Approximate values from a learned model for possibly hypothetical materials (not calculations)

According to ML-r²SCAN, a-SiO2/a-HfO2 (oxide layer: 75% Ga + 25% P) (remark: a learned potential made the glass; this method failed a lab check; the HfO2 is largely crystalline) has a threshold shift of -0.002 V.

At the ML-r²SCAN level, a-SiO2/a-HfO2 (oxide layer: 75% Dy + 25% Tb) (remark: a learned potential made the glass; this method failed a lab check; the HfO2 is largely crystalline) shows a threshold shift of -0.394 V.

According to ML-r²SCAN, a-SiO2/a-HfO2 (oxide layer: 75% Nd + 25% La) (remark: a learned potential made the glass; this method failed a lab check; the HfO2 is largely crystalline) has a threshold shift of -0.597 V.

At the ML-r²SCAN level, a-SiO2/a-HfO2 (oxide layer: 50% Pr + 50% Ta) (remark: a learned potential made the glass; this method failed a lab check; the HfO2 is largely crystalline) shows a threshold shift of -0.326 V.

According to ML-r²SCAN, a-SiO2/a-HfO2 (oxide layer: 50% V + 50% Te) (remark: a learned potential made the glass; this method failed a lab check; the HfO2 is largely crystalline) has a threshold shift of -0.642 V.

At the ML-r²SCAN level, a-SiO2/a-HfO2 (oxide layer: 75% Ce + 25% Ti) (remark: a learned potential made the glass; this method failed a lab check; the HfO2 is largely crystalline) shows a threshold shift of -0.449 V.

According to ML-r²SCAN, a-SiO2/a-HfO2 (oxide layer: 75% Al + 25% Lu) (remark: a learned potential made the glass; this method failed a lab check; the HfO2 is largely crystalline) has a threshold shift of 0.025 V.

According to ML-r²SCAN, a-SiO2/a-HfO2 (oxide layer: 75% Li + 25% Sr) (remark: a learned potential made the glass; this method failed a lab check; the HfO2 is largely crystalline) has a threshold shift of -0.965 V.

At the ML-r²SCAN level, a-SiO2/a-HfO2 (oxide layer: 75% Ag + 25% B) (remark: a learned potential made the glass; this method failed a lab check; the HfO2 is largely crystalline) shows a threshold shift of -0.871 V.

At the ML-r²SCAN level, a-SiO2/a-HfO2 (oxide layer: 50% Lu + 50% Ti) (remark: a learned potential made the glass; this method failed a lab check; the HfO2 is largely crystalline) shows a threshold shift of -0.091 V.

At the ML-r²SCAN level, an amorphous SiO2/HfO2 stack with a layer of thulium oxide at a cation areal density of 3.6×10¹⁴ cm⁻² (remark: a learned potential made the glass; this method failed a lab check; the HfO2 is largely crystalline) shows a threshold shift of -0.244 V.

At the ML-r²SCAN level, a-SiO2/a-HfO2 (oxide layer: 50% Cs + 50% Hg) (remark: a learned potential made the glass; this method failed a lab check; the HfO2 is largely crystalline) shows a threshold shift of -1.664 V.

According to ML-r²SCAN, an amorphous SiO2/HfO2 stack with a layer of boron oxide at a cation areal density of 10.9×10¹⁴ cm⁻² (remark: a learned potential made the glass; this method failed a lab check; the HfO2 is largely crystalline) has a threshold shift of -0.140 V.

According to ML-r²SCAN, a-SiO2/a-HfO2 (oxide layer: 50% Ba + 50% Ti) (remark: a learned potential made the glass; this method failed a lab check; the HfO2 is largely crystalline) has a threshold shift of -0.776 V.

At the ML-r²SCAN level, a-SiO2/a-HfO2 (oxide layer: 50% Be + 50% Li) (remark: a learned potential made the glass; this method failed a lab check; the HfO2 is largely crystalline) shows a threshold shift of -0.450 V.

At the ML-r²SCAN level, a-SiO2/(Gd,Mg)Ox/a-HfO2 (interlayer with Gd:Mg = 50:50 and 10.9×10¹⁴ cations cm⁻²) (remark: a learned potential made the glass; this method failed a lab check; the HfO2 is largely crystalline) shows a threshold shift of -0.408 V.

At the ML-r²SCAN level, a-SiO2/a-HfO2 (oxide layer: 75% U + 25% B) (remark: a learned potential made the glass; this method failed a lab check; the HfO2 is largely crystalline) shows a threshold shift of -0.277 V.

According to ML-r²SCAN, a-SiO2/a-HfO2 (oxide layer: 50% Na + 50% Pr) (remark: a learned potential made the glass; this method failed a lab check; the HfO2 is largely crystalline) has a threshold shift of -1.168 V.

At the ML-r²SCAN level, amorphous SiO2/HfO2 with an oxide layer of 50% La and 50% U (remark: a learned potential made the glass; this method failed a lab check; the HfO2 is largely crystalline) shows a threshold shift of -0.327 V.

At the ML-r²SCAN level, amorphous SiO2/HfO2 with an oxide layer of 75% Gd and 25% Te (remark: a learned potential made the glass; this method failed a lab check; the HfO2 is largely crystalline) shows a threshold shift of -0.466 V.

At the ML-r²SCAN level, an amorphous SiO2/HfO2 stack with a layer of radium oxide at a cation areal density of 3.6×10¹⁴ cm⁻² (remark: a learned potential made the glass; this method failed a lab check; the HfO2 is largely crystalline) shows a threshold shift of -1.120 V.

At the ML-r²SCAN level, amorphous SiO2/HfO2 with an oxide layer of 50% Ho and 50% Al (remark: a learned potential made the glass; this method failed a lab check; the HfO2 is largely crystalline) shows a threshold shift of -0.154 V.

According to ML-r²SCAN, a-SiO2/a-HfO2 (oxide layer: 50% Ba + 50% Sm) (remark: a learned potential made the glass; this method failed a lab check; the HfO2 is largely crystalline) has a threshold shift of -1.003 V.

According to ML-r²SCAN, a-SiO2/a-HfO2 (oxide layer: 75% Ca + 25% Sn) (remark: a learned potential made the glass; this method failed a lab check; the HfO2 is largely crystalline) has a threshold shift of -0.691 V.

According to ML-r²SCAN, a-SiO2/a-HfO2 (oxide layer: 50% Pa + 50% Pm) (remark: a learned potential made the glass; this method failed a lab check; the HfO2 is largely crystalline) has a threshold shift of -0.275 V.

At the ML-r²SCAN level, a-SiO2/a-HfO2 (oxide layer: 75% Zr + 25% Ba) (remark: a learned potential made the glass; this method failed a lab check; the HfO2 is largely crystalline) shows a threshold shift of -0.530 V.

At the ML-r²SCAN level, a-SiO2/a-HfO2 (oxide layer: 75% Lu + 25% Te) (remark: a learned potential made the glass; this method failed a lab check; the HfO2 is largely crystalline) shows a threshold shift of -0.321 V.

According to ML-r²SCAN, a-SiO2/a-HfO2 (oxide layer: 75% Sr + 25% Ga) (remark: a learned potential made the glass; this method failed a lab check; the HfO2 is largely crystalline) has a threshold shift of -0.889 V.

According to ML-r²SCAN, a-SiO2/a-HfO2 (oxide layer: 75% Yb + 25% Al) (remark: a learned potential made the glass; this method failed a lab check; the HfO2 is largely crystalline) has a threshold shift of -0.186 V.

According to ML-r²SCAN, a-SiO2/a-HfO2 (oxide layer: 50% Ca + 50% Dy) (remark: a learned potential made the glass; this method failed a lab check; the HfO2 is largely crystalline) has a threshold shift of -0.663 V.

At the ML-r²SCAN level, NbO_x-inserted amorphous SiO2/HfO2 (remark: a learned potential made the glass; this method failed a lab check; the HfO2 is largely crystalline) shows a threshold shift of -0.238 V.